Machine-learning estimates, not calculations

{"compound": "LaRh2 (111)/TiH2 (101)", "method": "ML-r2SCAN+rVV10", "interfacial work of separation [J m-2]": 2.1}
{"compound": "Ca3BiN (100)/Ar (111)", "method": "ML-r2SCAN+rVV10", "interfacial work of separation [J m-2]": 0.13}
{"compound": "NdZn (100)/TiAl3 (001)", "method": "ML-r2SCAN+rVV10", "interfacial work of separation [J m-2]": 3.16}
{"compound": "Th (110)/Sr2NI (10-14)", "method": "ML-r2SCAN+rVV10", "remark": "this method failed a lab check: work of separation", "interfacial work of separation [J m-2]": 1.11}
{"compound": "AcH2 (111)/SrMg2Sb2 (0001)", "method": "ML-r2SCAN+rVV10", "remark": "this method failed a lab check: work of separation", "interfacial work of separation [J m-2]": 0.89}
{"compound": "Mo (110)/ScB12 (110)", "method": "ML-r2SCAN+rVV10", "interfacial work of separation [J m-2]": 4.67}
{"compound": "Mo (111)/YCrO3 (110)", "method": "ML-r2SCAN+rVV10", "remark": "this method failed a lab check: work of separation", "interfacial work of separation [J m-2]": 2.07}
{"compound": "LiTl (111)/Ti2InN (0001)", "method": "ML-r2SCAN+rVV10", "interfacial work of separation [J m-2]": 2.68}
{"compound": "Pt (111)/HfSiS (001)", "method": "ML-r2SCAN+rVV10", "interfacial work of separation [J m-2]": 1.89}
{"compound": "Mo2N (101)/ThRh3 (111)", "method": "ML-r2SCAN+rVV10", "interfacial work of separation [J m-2]": 4.23}
{"compound": "β-W (100)/YCu5 (10-10)", "method": "ML-r2SCAN+rVV10", "interfacial work of separation [J m-2]": 3.79}
{"compound": "CuGaS2 (110)/YAlO3 (100)", "method": "ML-r2SCAN+rVV10", "interfacial work of separation [J m-2]": 1.4}
{"compound": "F-43m BP(100) on I-42m Cu2CdGeTe4(001)", "method": "ML-r2SCAN+rVV10", "interfacial work of separation [J m-2]": 1.99}
{"compound": "Nb3Ge (100)/Nb3Sn (110)", "method": "ML-r2SCAN+rVV10", "interfacial work of separation [J m-2]": 4.78}
{"compound": "HoRh (100)/ferroelectric orthorhombic ZrO2 (100)", "method": "ML-r2SCAN+rVV10", "remark": "this method failed a lab check: work of separation", "interfacial work of separation [J m-2]": 2.05}
{"compound": "LaZn5 (10-10)/ZrSi2 (010)", "method": "ML-r2SCAN+rVV10", "interfacial work of separation [J m-2]": 2.93}
{"compound": "SrRuO3 (010)/BaWO4 (001)", "method": "ML-r2SCAN+rVV10", "remark": "this method failed a lab check: work of separation", "interfacial work of separation [J m-2]": 1.54}
{"compound": "P42/mnm MoO2(001) on P6222 TaGe2(10-10)", "method": "ML-r2SCAN+rVV10", "interfacial work of separation [J m-2]": 2.41}
{"compound": "Pt (100)/Lu (10-10)", "method": "ML-r2SCAN+rVV10", "interfacial work of separation [J m-2]": 5.96}
{"compound": "Fd-3m HfMo2(110) on P63/mmc Lu(0001)", "method": "ML-r2SCAN+rVV10", "interfacial work of separation [J m-2]": 3.63}
{"compound": "P-62m Pd2Si(11-21) on P63/mmc WS2(0001)", "method": "ML-r2SCAN+rVV10", "remark": "this method failed a lab check: work of separation", "interfacial work of separation [J m-2]": 0.58}
{"compound": "Pm-3m TbHg(110) on Fm-3m Cu(111)", "method": "ML-r2SCAN+rVV10", "interfacial work of separation [J m-2]": 2.59}
{"compound": "Cmcm ScGe2(021) on Pm-3m ZrRh3(110)", "method": "ML-r2SCAN+rVV10", "interfacial work of separation [J m-2]": 4.11}
{"compound": "Pd3S (001)/Zr (0001)", "method": "ML-r2SCAN+rVV10", "interfacial work of separation [J m-2]": 4.33}